Surrogate-model predictions

crystal  method  remark  work of separation W_sep [J m⁻²]
Pm-3n Nb3Te(111)/P-6m2 GaSe(0001) interface  ML-estimated r²SCAN+rVV10  this method failed a lab check: work of separation  0.97
Cmc21 MoP2(111) on Pmmn Cu3Sn(021)  ML-estimated r²SCAN+rVV10  -  1.91
Pm-3m NbRh3(100)/Ibam SiSe2(110) interface  ML-estimated r²SCAN+rVV10  this method failed a lab check: work of separation  1.86
Fd-3m HfW2(111)/P63/mmc MoS2(0001) interface  ML-estimated r²SCAN+rVV10  this method failed a lab check: work of separation  2.56
Pm-3m CuAu3(110)/Fm-3m Pd(110) interface  ML-estimated r²SCAN+rVV10  -  3.98
P6/mmm NbB2(0001)/Pm-3m HfIr3(111) interface  ML-estimated r²SCAN+rVV10  -  5.67
P-3m1 Mg3Nb6O11(11-20)/Fm-3m PbSe(110) interface  ML-estimated r²SCAN+rVV10  -  1.27
Im-3m W(110) on Pnnm CaCl2(100)  ML-estimated r²SCAN+rVV10  this method failed a lab check: work of separation  0.67